Surrogate-model predictions

| formula | space group | system | theory | remark | result |
|---|---|---|---|---|---|
| ferroelectric orthorhombic hafnia | - | molybdenum at the hafnium position neighboring silicon at the hafnium position (Mo_Hf–Si_Hf) | ML-predicted DFT-HSE06 | - | binding energy (Mo_Hf^- + Si_Hf^0 → (Mo_Hf–Si_Hf)^-, positive = bound) 0.14 eV |
| zinc(II) selenide (ZnSe) | F-43m, no. 216 | zirconium hopping between interstitial positions, zinc-blende, charge state 0 | ML-predicted DFT-r2SCAN | - | migration barrier 1.36 eV |
| diamond-cubic germanium | - | aluminum at a substitutional site neighboring oxygen at a substitutional site (Al_Ge–O_Ge) | surrogate DFT-HSE06 | - | binding energy (Al_Ge^- + O_Ge^0 → (Al_Ge–O_Ge)^-, positive = bound) 1.26 eV |
| diamond (carbon) | - | beryllium at a substitutional site neighboring beryllium at a substitutional site (Be_C–Be_C) | ML-DFT-HSE06 | - | binding energy (Be_C^- + Be_C^- → (Be_C–Be_C)^2-, positive = bound) 1.24 eV |
| beta-gallium(III) oxide | - | hafnium at the gallium position neighboring an interstitial carbon atom (Hf_Ga–C_i) | estimated DFT-HSE06 | - | binding energy (neutral pair from neutral constituents, positive = bound) 0.21 eV |
| c-indium(III) oxide | - | arsenic at the oxygen position neighboring silicon at the indium position (As_O–Si_In) | estimated DFT-HSE06 | - | binding energy (Fermi level at the conduction band minimum, positive = bound) 1.34 eV |
| wurtzite gallium(III) nitride | - | vacant gallium site neighboring an interstitial beryllium atom (Va_Ga–Be_i) | estimated DFT-HSE06 | shallow levels aren't counted | (0/−) CTL above the VBM 1.52 eV |
| zincblende Si0.5Ge0.5 | F-43m, no. 216 | aluminum at the silicon position neighboring an interstitial hydrogen atom (Al_Si–H_i), compositionally ordered alloy | ML-DFT-HSE06 | - | binding energy (Al_Si^- + H_i^+ → (Al_Si–H_i)^0, positive = bound) 0.69 eV |
| niobium metal (Nb) | Im-3m, no. 229 | nitrogen hopping between interstitial positions, bcc | ML-DFT-r2SCAN | - | migration barrier 1.29 eV |
| La2O3 | P-3m1 | As migration by the vacancy mechanism, hexagonal, on O's site, paired with a vacancy of O, charge +1 | estimated DFT-r2SCAN | - | migration barrier 1.97 eV |
| nickel disilicide (NiSi2) | Fm-3m, no. 225 | silicon-vacancy-assisted migration of silicon-site gallium, fluorite-type | surrogate DFT-r2SCAN | - | migration barrier 1.67 eV |
| silicon nitride (Si3N4) | P6_3/m, no. 176 | phosphorus hopping between interstitial positions, β-phase, charge state 0 | estimated DFT-r2SCAN | - | migration barrier 0.56 eV |
| alpha-calcium fluoride | - | sodium at the calcium position neighboring an interstitial carbon atom (Na_Ca–C_i) | ML-estimated DFT-HSE06 | - | binding energy (Na_Ca^- + C_i^4+ → (Na_Ca–C_i)^3+, positive = bound) 2.83 eV |
| copper(I) oxide (Cu2O) | Pn-3m, no. 224 | lanthanum hopping between interstitial positions, cuprite, charge state +3 | ML-DFT-r2SCAN | - | migration barrier 0.83 eV |
| diamond cubic silicon | - | interstitial iron atom neighboring an interstitial vanadium atom | ML-predicted DFT-HSE06 | shallow levels aren't counted | (2+/+) CTL above the VBM 0.31 eV |
| Si2N2O | Cmc21 | Ga on N's site next to interstitial Fe | ML-estimated DFT-HSE06 | - | binding energy (Ga_N^0 + Fe_i^+ → (Ga_N–Fe_i)^+, positive = bound) 1.07 eV |